{"formula": "La0.5Bi0.5Al0.75Sc0.25O3/Sr0.5Ca0.5TiO3 on Ba0.5Sr0.5TiO3(001)", "xc": "an ML model of a dielectric-dependent hybrid with spin–orbit coupling", "remark": "this method failed a lab check", "valence-band offset (La0.5Bi0.5Al0.75Sc0.25O3 minus Sr0.5Ca0.5TiO3) [eV]": 0.15}
{"formula": "MnZn7Se8", "sg": "F-43m", "case": "Se_i diffusion, path: the easiest", "xc": "ML-HSE06 on a learned potential's paths", "migration barrier E_m [eV]": 0.36}
{"formula": "Mo in Al at 800 K", "xc": "ML-r²SCAN", "segregation free energy at grain boundaries (ΔF_seg) [eV]": -0.33}
{"formula": "Nb(110) on top of BaGeF6(01-12)", "xc": "ML-r²SCAN+rVV10 with HSE06 band edges", "remark": "this method failed a lab check", "Φ_Bn [eV]": 1.54}
{"formula": "Sn(100) on top of IrO2(101)", "xc": "ML-r²SCAN+rVV10", "remark": "this method failed a lab check", "W_sep [J/m²]": 1.98}
{"formula": "LiMg2TcN4", "sg": "P1", "xc": "ML-r²SCAN", "effective mass of holes [m_0]": 3.3}
{"formula": "barium cobalt vanadate(101) surface", "sg": "I41/acd", "case": "from the bulk band edges", "xc": "ML-HSE", "VBM depth below vacuum [eV]": 6.65}
{"formula": "Cd(0001) on top of baddeleyite-structured HfO2(111)", "xc": "ML-r²SCAN+rVV10 with HSE06 band edges", "Φ_Bn [eV]": 1.39}
{"formula": "La4CAs(100) surface", "sg": "C2/c", "xc": "ML-RPBE", "DFT-RPBE adsorption energy E_ads of H [eV]": -0.88}
{"formula": "a-Zr0.66Si0.19P0.15O2.075", "xc": "ML-r²SCAN+rVV10", "remark": "a learned potential made the glass", "Young's modulus of elasticity [GPa]": 101}
{"formula": "SrRh2O4(001) surface", "sg": "Pnma", "xc": "ML-r²SCAN", "surface energy [J/m²]": 1.58}
{"formula": "Sr2Si(100)/Ba2HfS4(001) interface", "xc": "ML-r²SCAN+rVV10 with HSE06 band edges", "valence-band offset (Sr2Si minus Ba2HfS4) [eV]": 2.08}
{"formula": "Mg5Ag2Sb4", "sg": "I-4", "xc": "ML-r²SCANh", "remark": "without LO-TO splitting", "highest optical phonon frequency at Γ [cm⁻¹]": 261}
{"formula": "Mg2SnGeN4", "sg": "Pmn21", "case": "Tm on Mg's site", "xc": "ML-DD-RSH-CAM", "remark": "further charges may be stable; 4f levels left out", "(+1/0) level relative to the valence band maximum [eV]": 3.24}
{"formula": "TlPbFeOF6", "sg": "C2/m", "xc": "ML-r²SCAN+U", "effective mass of holes [m_0]": 2.07}
{"formula": "SnPoO4(101) surface", "sg": "I41/a", "xc": "ML-r²SCAN", "VBM depth below vacuum [eV]": 6.37}